Properties predicted by machine learning for materials that may not exist (not first-principles results).

hexagonal Ca3CuSi3Sn2 (No. 189) | ML-r2SCAN meta-GGA | ωp: 4.16 eV